Properties predicted by machine learning (not calculations).

[ML-r2SCAN] cubic Pt5Zn9Al6Ti3Mg2 (Pm-3m, #221): interband imaginary permittivity ε″ at 5 eV = 8.5
[ML-r2SCAN] tetragonal AgLa3 (P4/mmm, #123): interband imaginary permittivity ε″ at 5 eV = 3.97
[ML-r2SCAN] monoclinic IrTa2Si2 (C2/m, #12): interband imaginary permittivity ε″ at 5 eV = 11.6
[ML-r2SCAN] orthorhombic Zn2Ba3 (Cmmm, #65): interband imaginary permittivity ε″ at 5 eV = 2.82
[ML-r2SCAN] TaZr4C5 (P-1): interband imaginary permittivity ε″ at 5 eV = 10.8
[ML-r2SCAN] tetragonal ZnPd2YSi (P4/nmm, #129): interband imaginary permittivity ε″ at 5 eV = 6.53
[ML-r2SCAN] tetragonal InAl8Nb3 (I4mm, #107): interband imaginary permittivity ε″ at 5 eV = 17.2
[ML-r2SCAN+rVV10] monoclinic As2Te (C2/m, #12): interband imaginary permittivity ε″ at 5 eV = 6.70
[ML-r2SCAN] monoclinic Co2Pd2Ba3 (C2/m, #12): interband imaginary permittivity ε″ at 5 eV = 4.06
[ML-r2SCAN+rVV10] orthorhombic Bi2S (Cmcm, #63): interband imaginary permittivity ε″ at 5 eV = 5.74
[ML-r2SCAN] orthorhombic Rh3Sr2 (Immm, #71): interband imaginary permittivity ε″ at 5 eV = 4.76
[ML-r2SCAN+rVV10] orthorhombic Cu2GeTe2S (Imm2, #44): interband imaginary permittivity ε″ at 5 eV = 8.48
[ML-r2SCAN] tetragonal Sn6Ga4Ba (I-42m, #121): interband imaginary permittivity ε″ at 5 eV = 3.90
[ML-r2SCAN] monoclinic Au3Pt9Ni2Fe4 (Pm, #6): interband imaginary permittivity ε″ at 5 eV = 5.92
[ML-r2SCAN] CaPd2In5 (P3): interband imaginary permittivity ε″ at 5 eV = 4.51
[ML-r2SCAN] cubic Fe6Sr4F19 (I23, #197): interband imaginary permittivity ε″ at 5 eV = 0.606
[ML-r2SCAN] monoclinic Rh2MgGe2 (P21/m, #11): interband imaginary permittivity ε″ at 5 eV = 10.0
[ML-r2SCAN] NiAg2Sn (Im-3): interband imaginary permittivity ε″ at 5 eV = 5.89
[ML-r2SCAN] Nb2ZrFe8 (C2/m): interband imaginary permittivity ε″ at 5 eV = 9.6
[ML-r2SCAN] monoclinic Zn11PdSr (C2/m, #12): interband imaginary permittivity ε″ at 5 eV = 4.25
[ML-r2SCAN] tetragonal AgPd2Y (P4/mmm, #123): interband imaginary permittivity ε″ at 5 eV = 7.24
[ML-r2SCAN] rhombohedral RuCr2C (R3m, #160): interband imaginary permittivity ε″ at 5 eV = 10.0
[ML-r2SCAN] tetragonal SnRh2Hf2 (P4/mbm, #127): interband imaginary permittivity ε″ at 5 eV = 12.1
[ML-r2SCAN] orthorhombic InZnRh2 (Pmma, #51): interband imaginary permittivity ε″ at 5 eV = 6.15
[ML-r2SCAN] tetragonal Sn2Ba5Sb (I4/mcm, #140): interband imaginary permittivity ε″ at 5 eV = 5.12
[ML-r2SCAN] Sr2Fe2Sn (C2/c): interband imaginary permittivity ε″ at 5 eV = 4.69
[ML-r2SCAN] YAl2Cu7Pd7 (P-42m): interband imaginary permittivity ε″ at 5 eV = 5.96
[ML-r2SCAN] orthorhombic Ga2Pd4Ca3 (Cmmm, #65): interband imaginary permittivity ε″ at 5 eV = 4.59
[ML-r2SCAN] Ni4PdAl (I422): interband imaginary permittivity ε″ at 5 eV = 6.28
[ML-r2SCAN] rhombohedral Ag2Ga4Zr3Mg3 (R3m, #160): interband imaginary permittivity ε″ at 5 eV = 8.9
[ML-r2SCAN] tetragonal Bi2SnPd6 (I4mm, #107): interband imaginary permittivity ε″ at 5 eV = 6.10
[ML-r2SCAN] Sc3U2Ni2Ge7Mo3 (Pmmm): interband imaginary permittivity ε″ at 5 eV = 11.1